A fitted model's guesses for materials that may not exist (not first-principles results).

ML-r²SCAN run on NiTa8Se8 in Pnma, No. 62 finished: C_abs/V of a small sphere in water (700–1350 nm) = 5.01 μm²/μm³
ML-r²SCAN run on Nb5Ge2Sb2 in Cmce finished: C_abs/V of a small sphere in water (700–1350 nm) = 5.03 μm²/μm³
ML-r²SCAN run on ScAg8 in I4/mmm, No. 139 finished: C_abs/V of a small sphere in water (700–1350 nm) = 3.61 μm²/μm³
ML-r²SCAN run on Ca3Mn3Al in Cmcm, No. 63 finished: C_abs/V of a small sphere in water (700–1350 nm) = 5.93 μm²/μm³